The following values are all machine-learning estimates of the named functional's results, rather than calculations or measurements. Some random noise has been added.

The entry for a single Pt interstitial attached to a vacancy whose nearest neighbours include one N in Si (Fd-3m) (remark: all defects neutral) records the surrogate HSE06 binding energy of the added interstitial as 4.7 eV.
If surrogate r2SCAN+rVV10 is used for Ta2O5(111) (B-type pentoxide structure) covered first with F at a dose of 1.0e15 cm^-2 and then with Cr(110) (remark: this method failed a lab check: a work of adhesion's change between two substrates), the resulting separation energy per unit area (after relaxation, impurity kept on the side that minimizes the energy) is about 0.47 J/m2.
Question: For Pd occupying one Y site with the Nb_i defect as its nearest neighbour in Y2O3 (Ia-3), what is the neutral-state binding energy in surrogate HSE06? Answer: 5.5 eV.
The surrogate HSE06 value of the binding energy (separated minus paired, all defects neutral) for one Ag atom in an interstitial position in the first coordination shell of Be substituting for Si in SiGe is about 1.8 eV.
Evaluating the work of adhesion (energy per area to part the interface into relaxed surfaces, leaving the impurity where the energy is lower) for Co(0001) bonded to TaN-ended ε-Fe2N-type Ta2N(-12-11) with B at a dose of 4.9e14 cm^-2 in between (remark: not checked against measurements) with surrogate r2SCAN gives 4.93 J/m².
Note on germanium containing Li on a host lattice site and Be on the Ge sublattice as nearest neighbours (remark: all defects neutral): binding energy with surrogate HSE06 is 1.0 eV.
Note that the surrogate HSE06 complex binding energy (sum of the two neutral formation energies minus that of the neutral pair) for Sb at a site normally held by O next to an extra Na atom between lattice sites in Cu2O is 1.27 eV.
In this work, the interfacial segregation energy (energy at the preferred interface site, taking the semiconductor interior as zero) for an extra C atom between lattice sites placed at the CoSi-on-Ge(111) interface (remark: an idealized interface) at the surrogate r2SCAN level is -1.92 eV.
At the surrogate r2SCAN+rVV10 level, the relaxed adhesion energy (work per area to split the interface, minimized over which surface keeps the impurity) for the TiN(001)/molybdenum disilicide-type MoSi2(001) interface with 14.7 atoms/nm² of Al (remark: this method has passed no lab check, and failed one on pairs that react) is 1.24 J/m².
For the Cu/SiGe(110) heterointerface hosting substitutional Bi on the Si site (remark: an idealized interface), the surrogate r2SCAN segregation energy (negative when the best interface site is more stable than a site inside the semiconductor) is -1.2 eV.
